Rough figures, taken from calculations and perturbed at random

Within approximate HSE, Sc migration by the vacancy mechanism in La2O3 [P-3m1] (hexagonal, on La's site, paired with a vacancy of La, charge -3) is found to have a migration barrier (within the (0 0 1) plane) of 1.49 eV.